# Machine-learning estimates (not simulated directly)

Calculations on PbBa4Cl10 in R-3m with ML-r2SCAN+rVV10 (remark: without LO-TO splitting) yield a top zone-centre optical mode of 202 cm^-1.
Calculations on Y3Fe3NiGeO11 in Pnnn with ML-r2SCAN+U yield an ε_s of 17.8.